Machine-learning estimates for known or invented materials (not first-principles results):

ML-r2SCAN with HSE06's shift run on amorphous BSiZnWOx (B:Si:Zn:W = 47:24:22:7) (remark: a learned potential made the glass; this method failed a lab check) finished: estimated Tauc gap = 5.11 eV
ML-r2SCAN with HSE06's shift run on amorphous Al-Zr-Si-Sr-O-N (cation ratio Al:Zr:Si:Sr = 32:25:25:18, N/(N+O) = 0.22) (remark: a learned potential made the glass; this method failed a lab check) finished: estimated Tauc gap = 4.23 eV
ML-r2SCAN with HSE06's shift run on amorphous Ge22Te49Se29 (remark: a learned potential made the glass; this method failed a lab check) finished: estimated Tauc gap = 0.88 eV
ML-r2SCAN with HSE06's shift run on amorphous Zr-Hf-La-Al-O-N (cation ratio Zr:Hf:La:Al = 27:27:26:20, N/(N+O) = 0.09) (remark: a learned potential made the glass; this method failed a lab check) finished: estimated Tauc gap = 4.30 eV
ML-r2SCAN with HSE06's shift run on amorphous La–Sb–Te (32 at.% La, 4 at.% Sb and 64 at.% Te) (remark: a learned potential made the glass; this method failed a lab check) finished: estimated Tauc gap = 1.50 eV
ML-r2SCAN with HSE06's shift run on amorphous Mg52Si42Ti6 oxide (remark: a learned potential made the glass; this method failed a lab check) finished: estimated Tauc gap = 4.63 eV
ML-r2SCAN with HSE06's shift run on amorphous SiHfLaBOx (Si:Hf:La:B = 54:33:8:5) (remark: a learned potential made the glass; this method failed a lab check) finished: estimated Tauc gap = 6.20 eV
ML-r2SCAN with HSE06's shift run on amorphous HfZrAlOx (Hf:Zr:Al = 68:24:8) (remark: a learned potential made the glass; this method failed a lab check) finished: estimated Tauc gap = 5.33 eV
ML-r2SCAN with HSE06's shift run on amorphous Si75Ni25 oxynitride with 37% N (remark: a learned potential made the glass; this method failed a lab check) finished: estimated Tauc gap = 4.16 eV
ML-r2SCAN with HSE06's shift run on amorphous silicon hafnium oxide (Hf/(Si+Hf) = 0.39) (remark: a learned potential made the glass; this method failed a lab check) finished: estimated Tauc gap = 6.14 eV
ML-r2SCAN with HSE06's shift run on amorphous Co–S (32 at.% Co and 68 at.% S) (remark: a learned potential made the glass; this method failed a lab check) finished: estimated Tauc gap = 2.04 eV
ML-r2SCAN with HSE06's shift run on amorphous PbBOx (Pb:B = 64:36) (remark: a learned potential made the glass; this method failed a lab check) finished: estimated Tauc gap = 3.22 eV
ML-r2SCAN with HSE06's shift run on amorphous Si-Al-O-N (cation ratio Si:Al = 52:48, N/(N+O) = 0.42) (remark: a learned potential made the glass; this method failed a lab check) finished: estimated Tauc gap = 5.17 eV
ML-r2SCAN with HSE06's shift run on amorphous hafnium aluminum oxide (Al/(Hf+Al) = 0.18) (remark: a learned potential made the glass; this method failed a lab check) finished: estimated Tauc gap = 5.55 eV
ML-r2SCAN with HSE06's shift run on amorphous BaLaZnOx (Ba:La:Zn = 62:33:5) (remark: a learned potential made the glass; this method failed a lab check) finished: estimated Tauc gap = 3.89 eV
ML-r2SCAN with HSE06's shift run on amorphous NbTaTiOx (Nb:Ta:Ti = 40:32:28) (remark: a learned potential made the glass; this method failed a lab check) finished: estimated Tauc gap = 4.19 eV
ML-r2SCAN with HSE06's shift run on amorphous LuBaOx (Lu:Ba = 60:40) (remark: a learned potential made the glass; this method failed a lab check) finished: estimated Tauc gap = 4.38 eV
ML-r2SCAN with HSE06's shift run on amorphous Sb–Te–Se (17 at.% Sb, 33 at.% Te and 50 at.% Se) (remark: a learned potential made the glass; this method failed a lab check) finished: estimated Tauc gap = 0.83 eV
ML-r2SCAN with HSE06's shift run on amorphous B56Ni44 oxide (remark: a learned potential made the glass; this method failed a lab check) finished: estimated Tauc gap = 4.93 eV
ML-r2SCAN with HSE06's shift run on amorphous ZrTiAlSiOx (Zr:Ti:Al:Si = 41:24:24:11) (remark: a learned potential made the glass; this method failed a lab check) finished: estimated Tauc gap = 4.43 eV
ML-r2SCAN with HSE06's shift run on amorphous bismuth yttrium oxide (Bi0.85Y0.15O1.5) (remark: a learned potential made the glass; this method failed a lab check) finished: estimated Tauc gap = 3.01 eV
ML-r2SCAN with HSE06's shift run on amorphous Ge–Si–Se (38 at.% Ge, 36 at.% Si and 26 at.% Se) (remark: a learned potential made the glass; this method failed a lab check) finished: estimated Tauc gap = 0.93 eV
ML-r2SCAN with HSE06's shift run on amorphous Al-Ti-Hf-O-N (cation ratio Al:Ti:Hf = 83:12:5, N/(N+O) = 0.26) (remark: a learned potential made the glass; this method failed a lab check) finished: estimated Tauc gap = 3.78 eV
ML-r2SCAN with HSE06's shift run on amorphous Ge–Si–Se (34 at.% Ge, 36 at.% Si and 30 at.% Se) (remark: a learned potential made the glass; this method failed a lab check) finished: estimated Tauc gap = 0.99 eV
ML-r2SCAN with HSE06's shift run on amorphous tantalum bismuth oxide (Bi/(Ta+Bi) = 0.08) (remark: a learned potential made the glass; this method failed a lab check) finished: estimated Tauc gap = 4.55 eV
ML-r2SCAN with HSE06's shift run on amorphous Ga–In–Te (8 at.% Ga, 6 at.% In and 86 at.% Te) (remark: a learned potential made the glass; this method failed a lab check) finished: estimated Tauc gap = 0.60 eV
ML-r2SCAN with HSE06's shift run on amorphous Mn75Si25 oxynitride with 38% N (remark: a learned potential made the glass; this method failed a lab check) finished: estimated Tauc gap = 3.29 eV
ML-r2SCAN with HSE06's shift run on amorphous As–Se–S (3 at.% As, 14 at.% Se and 83 at.% S) (remark: a learned potential made the glass; this method failed a lab check) finished: estimated Tauc gap = 2.25 eV
ML-r2SCAN with HSE06's shift run on amorphous Al69Ba31 oxynitride with 35% N (remark: a learned potential made the glass; this method failed a lab check) finished: estimated Tauc gap = 3.68 eV
ML-r2SCAN with HSE06's shift run on amorphous Zn69Si9Zr22 (remark: a learned potential made the glass; this method failed a lab check) finished: estimated Tauc gap = 2.52 eV
ML-r2SCAN with HSE06's shift run on amorphous Ge–Sb–Se (32 at.% Ge, 20 at.% Sb and 48 at.% Se) (remark: a learned potential made the glass; this method failed a lab check) finished: estimated Tauc gap = 0.79 eV
ML-r2SCAN with HSE06's shift run on amorphous In–Sn–Te (45 at.% In, 17 at.% Sn and 38 at.% Te) (remark: a learned potential made the glass; this method failed a lab check) finished: estimated Tauc gap = 0.33 eV